Machine-learning estimates, not calculations

monoclinic hafnium(IV) oxide (P2₁/c), bromine on the oxygen site next to tellurium on the oxygen site
functional: estimated DFT-HSE06
remark: shallow levels aren't counted
(3+/+) transition level below the conduction band: 3.76 eV